Estimated by a model fitted to DFT

* film of strontium pyroborate (001) [P21/c] on lithium peroxide (11-20) [P63/mmc]: ML-r²SCAN+rVV10 work of separation 1.5 J/m²
* film of Nb3Si2(100) [P4/mbm] on niobium tetratelluride (100) [P4/mcc]: ML-r²SCAN+rVV10 work of separation 2.2 J/m²
* film of lead(111) [Fm-3m] on BaZrN2(001) [P4/nmm]: ML-r²SCAN+rVV10 (remark: this method failed a lab check: work of separation) work of separation 0.7 J/m²
* film of rubidium auride (100) [Pm-3m] on barium zirconate (100) [Pm-3m]: ML-r²SCAN+rVV10 work of separation 0.9 J/m²